These calculated values have been blurred a little, so none is exact.

The short answer is that the approximate r2SCAN+rVV10 with HSE06 band edges valence-band edge of GaSe above that of CF for monolayer CF stacked on monolayer GaSe (remark: this method failed a lab check: barrier for holes) is 2.91 eV.
Evaluating the valence-band edge of MoSe₂ above that of Mo₀.₅W₀.₅S₂ for monolayer Mo₀.₅W₀.₅S₂ stacked on monolayer MoSe₂ (remark: this method failed a lab check: barrier for holes) with approximate r2SCAN+rVV10 with HSE06 band edges gives about 0.24 eV.
For the valence-band edge of PtTeS above that of SnSe₂ for SnSe2 on PtTeS (remark: this method failed a lab check: barrier for holes), the approximate r2SCAN+rVV10 with HSE06 band edges value is about 0.1 eV.
For reference, the approximate r2SCAN+rVV10 with HSE06 band edges valence-band edge of ZrS₂ above that of WTeS for monolayer WTeS stacked on monolayer ZrS₂ (remark: this method failed a lab check: barrier for holes) is about -1.04 eV.
With approximate r2SCAN+rVV10 with HSE06 band edges, the valence-band edge of MoS₂ above that of CdI₂ for CdI2 on MoS2 (remark: this method failed a lab check: barrier for holes) is about 0.36 eV.
In the case of monolayer CF stacked on monolayer WSe₂ (remark: this method failed a lab check: barrier for holes), the valence-band edge of WSe₂ above that of CF from approximate r2SCAN+rVV10 with HSE06 band edges is 3.88 eV.
